# Estimates from a network trained on simulations for known or invented materials (not simulated directly)

monoclinic O9Sr3Y4 (Cc, No. 9)
functional: ML-HSE
static dielectric constant ε_0: 19.9